La$_{2}$Cd$_{2}$AsPO$_{2}$ (P4mm) by ML-hybrid DFT (HSE06) -> estimated band gap 1.8 eV
BGaP$_{2}$ (P$\bar{4}$m2) by ML-GW (G0W0@HSE06) -> estimated band gap 1.6 eV
LiDy$_{2}$Ti$_{2}$O$_{5}$S$_{2}$ (Immm) by ML-hybrid DFT (HSE06) (remark: 4f levels left out) -> estimated band gap 0.8 eV
C$_{2}$PO$_{2}$ (Cmce) by ML-hybrid DFT (HSE06) -> estimated band gap 3.2 eV
Sr$_{3}$La$_{4}$O$_{9}$ (Cc) by ML-GW (G0W0@r²SCAN) -> estimated band gap 5.6 eV
Pb$_{4}$Zr$_{2}$Ta$_{2}$O$_{13}$ (P1) by ML-hybrid DFT (HSE06) -> estimated band gap 3.5 eV
ZnCN$_{2}$ (zinc cyanamide) (P4$_{2}$/mmc) by ML-hybrid DFT (HSE06) -> estimated band gap 3.7 eV
NdTe2 (P4/nmm) by ML-hybrid DFT (HSE06) (remark: 4f levels left out) -> estimated band gap 0.0 eV
Be15CrSe16 (R3m) by ML-hybrid DFT (HSE06) -> estimated band gap 1.6 eV
Y$_{6}$Sc$_{4}$GaAl$_{4}$BO$_{24}$ (I$\bar{4}$c2) by ML-hybrid DFT (HSE06) -> estimated band gap 5.6 eV
Rb2GeO3 (Cmc21) by ML-GW (G0W0@r²SCAN) -> estimated band gap 6.1 eV
Tl$_{2}$MnF$_{8}$ (Pnma) by ML-hybrid DFT (HSE06) -> estimated band gap 2.1 eV